Estimates for ideal, clean interfaces

Pm-3m NbO(100) on Pm-3m KZnF3(110); ML-r2SCAN+rVV10 (remark: this method failed a lab check: work of separation); W_sep: 1.38 J m-2
film of NaInS2(10-14) on RbBr(100); ML-r2SCAN+rVV10; W_sep: 0.28 J m-2
I41/amd ScVO4(100) on P-421m BaS3(100); ML-r2SCAN+rVV10; W_sep: 0.52 J m-2
film of PdHg(110) on VIr3(110); ML-r2SCAN+rVV10; W_sep: 3.08 J m-2
film of Pr(0001) on Ba3P2O8(0001); ML-r2SCAN+rVV10 (remark: this method failed a lab check: work of separation); W_sep: 0.54 J m-2
film of MnGa(001) on ilmenite-type CaSnO3(10-14); ML-r2SCAN+rVV10 (remark: this method failed a lab check: work of separation); W_sep: 2.03 J m-2
film of In(101) on Ba3As2O8(0001); ML-r2SCAN+rVV10 (remark: this method failed a lab check: work of separation); W_sep: 0.37 J m-2
Al(001)/rutile-structured RuO2(101) interface; ML-r2SCAN+rVV10 (remark: this method has passed no lab check, and failed one on pairs that react); W_sep: 4.17 J m-2
film of Pd2Si(11-21) on FeF2(101); ML-r2SCAN+rVV10 (remark: this method failed a lab check: work of separation); W_sep: 0.98 J m-2
film of MoP(10-10) on AlInN2(010) [wurtzite (10-10)]; ML-r2SCAN+rVV10 (remark: this method failed a lab check: work of separation); W_sep: 1.94 J m-2
film of OsP2(101) on Ba3P4(110); ML-r2SCAN+rVV10; W_sep: 1.3 J m-2
film of HfGe2(010) on TbZn(110); ML-r2SCAN+rVV10; W_sep: 2.57 J m-2
film of hexagonal BN(0001) on Sn2S3(001); ML-r2SCAN+rVV10; W_sep: 0.23 J m-2
film of CaGeN2(001) on Bi2GeO5(110); ML-r2SCAN+rVV10; W_sep: 1.66 J m-2
Ima2 Sr2In2O5(100) on Fm-3m NiO(100); ML-r2SCAN+rVV10; W_sep: 1.25 J m-2
Pnma TiSi(001) on Pmmn RuB2(100); ML-r2SCAN+rVV10; W_sep: 3.11 J m-2
Rh(001)/MgB-terminated aluminium diboride-structured MgB2(10−14) interface; ML-r2SCAN+rVV10 (remark: this method has passed no lab check, and failed one on pairs that react); W_sep: 4.09 J m-2
film of SrNbO3(010) on Cu2CdSnS4(001); ML-r2SCAN+rVV10 (remark: this method failed a lab check: work of separation); W_sep: 1.76 J m-2
film of ZrNi3(10-10) on BeO(10-10); ML-r2SCAN+rVV10 (remark: this method failed a lab check: work of separation); W_sep: 2.03 J m-2
P63/mmc Mg(10-10) on P-3m1 Ni2In3(10-10); ML-r2SCAN+rVV10; W_sep: 2.07 J m-2
film of Zr2InN(0001) on GaP(100); ML-r2SCAN+rVV10 (remark: this method failed a lab check: work of separation); W_sep: 3.15 J m-2
film of Ta(100) on ZrGeO4(112); ML-r2SCAN+rVV10 (remark: this method failed a lab check: work of separation); W_sep: 3.55 J m-2
film of YCu5(11-21) on TaAs2(10-1); ML-r2SCAN+rVV10; W_sep: 2.27 J m-2
film of AlB2-type YSi2(11-20) on Pt2Si(101); ML-r2SCAN+rVV10; W_sep: 2.82 J m-2